| Formula | Space group | System | Functional | Remark | Charge-state transition level (0/-) referenced to the VBM [eV] |
|---|---|---|---|---|---|
| Mg2GaPN4 | Pmn21 | C on N's site | ML-hybrid DFT (HSE06) | further charges may be stable | 1.92 |